Read every value below as a machine-learned estimate of what the stated method would give, not as a calculation or measurement. Some random noise has been added.

The surrogate r2SCAN+rVV10 result for the relaxed interfacial work of separation of the Pt(001)/rutile-structured IrO2(110) stack with 3.0e14 Cl atoms per square centimetre between the layers (remark: this method has passed no lab check, and failed one on pairs that react) is about 1.62 J/m^2.
Based on surrogate r²SCAN, the relaxed interfacial work of separation for Os(0001)/Pt-ended delafossite-structured PtCoO2(0001) with a sheet density of 4.2e14 P atoms per cm² between film and substrate (remark: not checked against measurements) is estimated at 3.48 J/m^2.
Within surrogate r2SCAN+rVV10, the relaxed work of separation (cost per unit area of detaching the film, with the impurity on the more favourable face) for rock salt-structured VC(001) covered first with 5.2 atoms/nm² of Mg and then with RuAl(110) (remark: this method has passed no lab check, and failed one on pairs that react) comes to 1.7 J/m^2.
Evaluating the interfacial work of separation (both surfaces relaxed, impurity retained by the one that binds it more strongly) for the Pd(001)/Si3N4(0001) (β-silicon nitride type) junction incorporating C at an areal density of 9.3 nm^-2 (remark: not checked against measurements) with surrogate r²SCAN gives 1.4 J/m^2.
We report the surrogate r²SCAN relaxed work of separation for Sn(100) on TaN(10-10) (tungsten carbide type) with 5.3 Cr atoms per square nanometre where the two meet (remark: not checked against measurements) as about 1.6 J/m^2.
When Tl(0001) in contact with ζ-Fe2N-structured W2C(101) across an interface containing B at a dose of 2.4e14 cm^-2 (remark: this method has passed no lab check, and failed one on pairs that react) is treated with surrogate r2SCAN+rVV10, the film-substrate work of separation (including relaxation, with the impurity remaining on the surface where it is more stable) is about 1.4 J/m^2.
With surrogate r²SCAN, the relaxed separation work for a layer of In(101) on a substrate of Al-ended aluminium diboride-structured AlB2(0001) with F at an areal density of 12.9 nm^-2 sandwiched between them (remark: not checked against measurements) is 0.53 J/m^2.
For an interface holding O at 0.25 monolayer coverage between Pt(111) and GeO2(110) (rutile type) (remark: this method failed a lab check: a work of adhesion's change between two substrates), the surrogate r2SCAN+rVV10 interfacial work of separation is about 1.1 J/m^2.
What does surrogate r2SCAN+rVV10 give for the relaxed interfacial work of separation of the Rh(111)/Al2O3(0001) (corundum type) interface after the addition of N impurities at 1.2e15 cm⁻² (remark: this method failed a lab check: a work of adhesion's change between two substrates)? 0.89 J/m^2.
Next is Cr(110)/wurtzite-structured ZnO(10-10) with a sheet density of 1.2e15 H atoms per cm² between film and substrate (remark: this method failed a lab check: a work of adhesion's change between two substrates), where surrogate r2SCAN+rVV10 puts the work of separation (relaxed separated slabs minus the joined interface, per unit area, with the impurity on its preferred side) at 1.21 J/m^2.
Our surrogate r2SCAN+rVV10 estimate of the interfacial work of separation (both surfaces relaxed, impurity retained by the one that binds it more strongly) for an overlayer of TiN(001) on ilmenite-structured ZnTiO3(10-14) with Cr impurities at 4.4e14 cm⁻² at the buried interface (remark: this method failed a lab check: a work of adhesion's change between two substrates) is about 1.70 J/m^2.
The surrogate r2SCAN+rVV10 functional places the work of separation after relaxation for Re(0001)/wurtzite-structured ZnO(10-10) with S at 12.9 atoms per nm² between film and substrate (remark: this method failed a lab check: a work of adhesion's change between two substrates) at 0.5 J/m^2.
With exchange and correlation described by surrogate r2SCAN+rVV10, the separation energy per unit area (after relaxation, impurity kept on the side that minimizes the energy) for the Ru(0001)/andalusite-structured Al2SiO5(001) stack with C at a dose of 4.1e14 cm^-2 between the layers (remark: this method failed a lab check: a work of adhesion's change between two substrates) is 1.0 J/m^2.
For the Au(111)/TiO2-ended cubic perovskite-structured SrTiO3(001) boundary decorated with an amount of H equivalent to 0.17 ML (remark: this method failed a lab check: a work of adhesion's change between two substrates), the film-substrate work of separation (including relaxation, with the impurity remaining on the surface where it is more stable) expected from surrogate r2SCAN+rVV10 is 0.7 J/m^2.
Using surrogate r2SCAN+rVV10, we find that the work of adhesion (energy per area to part the interface into relaxed surfaces, leaving the impurity where the energy is lower) for rock salt-structured HfC(110) coated with Al(001), with 4.4e14 P atoms per square centimetre at the boundary (remark: this method has passed no lab check, and failed one on pairs that react) is 1.6 J/m^2.
The surrogate r²SCAN functional places the work of separation after relaxation for the Rh(111)/SiO2(111) (α-cristobalite type) stack with 1/2 ML of B between the layers (remark: not checked against measurements) at 1.2 J/m^2.
System: Ga(010) on molybdenum disilicide-structured WSi2(101) with a sheet density of 1.2e15 F atoms per cm² trapped beneath the film (remark: this method has passed no lab check, and failed one on pairs that react); functional: surrogate r2SCAN+rVV10; relaxed work of separation: 0.3 J/m^2.
The surrogate r²SCAN prediction for the work of adhesion (energy per area to part the interface into relaxed surfaces, leaving the impurity where the energy is lower) of the Ta(110)-on-wurtzite-structured AlN(11-20) interface carrying O at a dose of 3.1e14 cm^-2 (remark: not checked against measurements) is about 1.9 J/m^2.
